This document contains no calculations or measurements, only machine-learned estimates of what each named method would give. Some random noise has been added.

ML-predicted DFT-HSE06 predicts the binding energy of the added interstitial for interstitial Ru held at a vacant site bordered by two C in substitutional positions in diamond-cubic Ge (Fd-3m) (remark: all defects neutral) to be 4.33 eV.
For the Ta interstitial bound to the dopant-decorated vacancy In3V in diamond cubic silicon (Fd3̄m, #227), the neutral-interstitial binding energy at the ML-predicted DFT-HSE06 level of theory is 1.5 eV.
The entry for a chlorine–arsenic defect pair (Cl_Ge–As_Ge) in diamond-cubic Ge records the ML-predicted DFT-HSE06 binding energy for neutral defects (isolated defects minus complex) as 1.24 eV.
Modelling S on the Si site paired with a Fe interstitial ($\mathrm{S_{Si}}$–$\mathrm{Fe_{i}}$) in zinc-blende SiGe (modeled as an ordered alloy) with ML-predicted DFT-HSE06, one finds that the binding energy (positive if they attract) (between neutral defects) is about 1.13 eV.
According to ML-predicted DFT-HSE06, the pairing energy (positive = bound) for neutral pair from neutral constituents for Au on Si's site next to interstitial Li in diamond cubic Si (Fd-3m) equals about 1.4 eV.
Applied to the complex formed by a substitutional niobium impurity at the germanium site and a substitutional silver impurity at the silicon site in zinc-blende Si₀.₅Ge₀.₅ (F4̄3m, ordered arrangement of the alloy atoms), ML-predicted DFT-HSE06 gives the binding energy (positive = bound) for neutral defects as 1.5 eV.
The ML-predicted DFT-HSE06 result for the E_b for neutral pair from neutral constituents (positive means attraction) of the Br_Si–Na_Si pair in Si is 3.46 eV.
The short answer is that the ML-predicted DFT-HSE06 binding energy (positive if they attract) (between neutral defects) for a defect pair of a Hf substitutional and Ni in an interstitial position (Hf_Ge–Ni_i) in diamond-cubic Ge (Fd-3m) is 1.19 eV.
The E$_{bind}$ (neutral defects, energy cost of separating the pair) for the C–Ga complex (CGe–GaGe) in germanium, according to ML-predicted DFT-HSE06, is 0.14 eV.
The ML-predicted DFT-HSE06 data give the incremental interstitial binding energy for an extra Ru atom between lattice sites attached to a monovacancy with two Sb substituted in its first shell in diamond cubic Si (remark: all defects neutral) as about 2.7 eV.
Evaluating the total binding energy (energy released on assembling the neutral cluster from isolated neutral defects) for a cluster of one Sb and one C substituted next to a vacancy in germanium with ML-predicted DFT-HSE06 gives 1.9 eV.
The ML-predicted DFT-HSE06 number for the binding energy (positive if they attract) (between neutral defects) of a Ru–Cd defect pair (RuSi–CdSi) in silicon-I is 0.6 eV.
The pairing energy for neutral defects (isolated defects minus complex) for the Ru–Ag complex (Ru_i–Ag_i) in germanium (Ge), according to ML-predicted DFT-HSE06, is 1.09 eV.
In ML-predicted DFT-HSE06, the total association energy (energy released when the vacancy and all dopants come together, all species neutral) associated with a monovacancy with two In and two Si substituted in its first shell in diamond-cubic germanium is 1.47 eV.
In the ML-predicted DFT-HSE06 description of the defect in diamond cubic Si (Fd-3m) made by adding the Mo_i defect to the ZnV cluster, the trap binding energy (last interstitial only, all species neutral, positive if trapped) is 2.8 eV.
The short answer is that the ML-predicted DFT-HSE06 total binding energy (fully separated minus clustered, neutral charge states throughout) for a dopant-vacancy complex of composition C3SeV in Ge (germanium) is 3.1 eV.
For an extra Li atom between lattice sites trapped by a vacancy decorated with four N on adjacent substitutional sites in silicon (remark: all defects neutral), the ML-predicted DFT-HSE06 interstitial-to-cluster binding energy is 1.7 eV.
System: a vacancy decorated with three Sn on adjacent substitutional sites in diamond-cubic Ge (Fd-3m) after capturing interstitial S (remark: all defects neutral); functional: ML-predicted DFT-HSE06; interstitial trapping energy: about 2.6 eV.
